Estimated by a model fitted to DFT

We ran ML-predicted r2SCAN+rVV10 on F-43m CdS(111)A on Fm-3m PbF2(111) and found that its interfacial work of separation is 0.71 J/m^2.

When tetragonal MoSi2(101) on hexagonal Ru(10-10) is calculated with ML-predicted r2SCAN+rVV10, the interfacial work of separation is 5.1 J/m^2.

We ran ML-predicted r2SCAN+rVV10 on tetragonal TiAl(101) on L12 Ni3Si(100) and found that its interfacial work of separation is 5.22 J/m^2.

We ran ML-predicted r2SCAN+rVV10 on P4/mbm Mo3B2(110) on P6/mmm MgB2(10-11) and found that its interfacial work of separation is 5.15 J/m^2.

We ran ML-predicted r2SCAN+rVV10 on tetragonal Bi2O2Te(101) on rhombohedral YOF(0001) and found that its interfacial work of separation is 0.31 J/m^2.

When hexagonal LaCu2(10-11) on monoclinic Pd7Se2(10-1) is calculated with ML-predicted r2SCAN+rVV10, the interfacial work of separation is 3.02 J/m^2.

We ran ML-predicted r2SCAN+rVV10 on α-MoB(001) on hexagonal MnSb(10-11) and found that its interfacial work of separation is 2.58 J/m^2.

When Pm-3m PaIr3(100) on R-3m CuInO2(01-12) is calculated with ML-predicted r2SCAN+rVV10 (remark: this method failed a lab check: work of separation), the interfacial work of separation is 2.32 J/m^2.